Estimates, from a fitted model

Columns: ML-estimated enthalpy of formation [eV atom⁻¹]; ML-estimated Young's modulus E [GPa]; ML-estimated mean atomic volume [Å³]
CsBaRhF6 -2.9 40.3 17.89
ZrNiPt -0.79 209 15.51
NaAgN2O6 -0.61 25.3 12.99
Ag2Sb 0.01 59 20.4
Pna21 Eu2Ba2O5 -3.2 114 17.67
C3Li8 -0.07 52 12.51
TiGe0.27C0.63 -0.9 326 12.17
potassium tetrachloroplumbate(II) (Pna21) -1.8 20.7 30.2
Zn16Te7 -0.30 48.5 24.0
Fd-3m Co2.81Zn0.04O4 -1.3 214 9.34
Fe2Au 0.08 139 13.89
Gd4P3 -1.5 103 24.0
Mg(NS3)2·2H2O -0.49 24.4 15.78
Pmma AgHgSeBr -0.36 20.3 28.0
P63/mmc HgAs0.1936P0.7744 0.00 56 22.7
Zr7N6 -1.8 331 12.85
Ce2FeMg -0.10 43.1 25.2
Ru2MnO4 -1.4 136 11.23
AlRhO3 -2.2 313 9.33
Os4Ho5 -0.34 122 21.1
TiCo2Ir3 -0.37 370 13.32
Pm-3m YbIr3 -0.50 232 16.09
Rb3Ag10CS8 -0.39 28.1 22.9
Hf5Pb3 -0.36 106 22.6